Machine-learning estimates, not calculations

* 4H-SiC, N on C's site next to interstitial Li: surrogate HSE06 (remark: shallow levels aren't counted) +2/0 charge-state transition energy above the VBM 2.28 eV
* monoclinic HfO2 [P21/c], Mn_Hf-P_Hf pair: ML-HSE06 (remark: shallow levels aren't counted) (+2/+1) level measured from the valence band maximum 1.02 eV